Machine-learning estimates for materials that may not exist

compound & symmetry & system & theory & work function [eV] \\
\hline
Hf3Se4 (hafnium selenide) & P63/m, no. 176 & (11-20) surface & ML-r²SCAN+rVV10 & 4.2 \\
intermetallic Ca3AgZn & P21/m, no. 11 & (210) surface & ML-r²SCAN & 3.0 \\
Ni13Ge2 (nickel germanide) & P-1, no. 2 & (10-1) surface & ML-r²SCAN & 4.6 \\
Sr3C14O3 & P-1, no. 2 & (2-13) surface & ML-r²SCAN & 3.0 \\
Ce7Cu3Mo8O31 (cerium copper molybdenum oxide) & P2/m, no. 10 & (001) surface & ML-r²SCAN & 4.6 \\
La2Rh3Si (lanthanum rhodium silicide) & Cmmm, no. 65 & (132) surface & ML-r²SCAN & 3.1 \\
intermetallic CaFe2Al9 & P6/mmm, no. 191 & (10-12) surface & ML-r²SCAN & 4.0 \\
YAu3Zn2 & P63/mmc & (10-10) surface & ML-r²SCAN & 4.3 \\
CaAu4Te2 (calcium gold telluride) & P42/mnm, no. 136 & (210) surface & ML-r²SCAN & 4.5 \\
Hf2Nb2C3 (hafnium niobium carbide) & C2/m, no. 12 & (40-1) surface & ML-PBEsol & 3.7 \\
LiYSi4 (lithium yttrium silicide) & Cmmm, no. 65 & (111) surface & ML-r²SCAN & 3.9 \\
LaCaCuInSi2 & Fmmm & (010) surface & ML-r²SCAN & 2.8 \\
intermetallic ScMg2Al & Fm-3m, no. 225 & (110) surface & ML-r²SCAN & 3.8 \\
intermetallic YCuAgBi2 & P4/nmm, no. 129 & (001) surface & ML-r²SCAN+rVV10 & 4.3 \\
ThPSe & Immm, no. 71 & (011) surface & ML-r²SCAN+rVV10 & 4.5 \\
Pr2Al2Ge (praseodymium aluminum germanide) & Immm, no. 71 & (010) surface & ML-r²SCAN & 3.6 \\
RbPt5Ge2 (rubidium platinum germanide) & Immm, no. 71 & (114) surface & ML-r²SCAN & 4.0 \\
Sc2Hf2TaNb3 & R3 & (2-1-13) surface & ML-PBEsol & 3.9 \\
CeReO2 (cerium rhenium oxide) & Pnma, no. 62 & (112) surface & ML-r²SCAN & 3.3 \\
Ca2Se & R-3m & (10-14) surface & ML-r²SCAN+rVV10 & 2.6 \\
intermetallic AlGa & P63/mmc, no. 194 & (0001) surface & ML-r²SCAN & 4.2 \\
Ba7Mg9Ag12Sn9Au4 & R3m & (01-18) surface & ML-r²SCAN & 3.5 \\
MgRh3 & Pm-3m & (221) surface & ML-r²SCAN & 4.4 \\
Ta3Sc2Ge3B & I-42m, no. 121 & (100) surface & ML-r²SCAN & 4.1 \\
intermetallic YZnGa2 & Cmcm, no. 63 & (111) surface & ML-r²SCAN & 3.9 \\
W2Yb5Pt5 & Cmcm & (001) surface & ML-PBEsol & 3.5 \\
intermetallic Zr2MnGa6Cu6 & C2/m, no. 12 & (11-1) surface & ML-r²SCAN & 4.3 \\
VGe & P213 & (110) surface & ML-r²SCAN & 4.8 \\
Pb2Hf12W6N21 (lead hafnium tungsten nitride) & P-3, no. 147 & (01-12) surface & ML-r²SCAN & 3.5 \\
La8C8Cl5 & P21/c, no. 14 & (10-2) surface & ML-r²SCAN & 2.4 \\
MoV3 & P6/mmm & (11-22) surface & ML-r²SCAN & 4.1 \\
intermetallic Na13Ba2 & P-1, no. 2 & (110) surface & ML-r²SCAN+rVV10 & 2.7 \\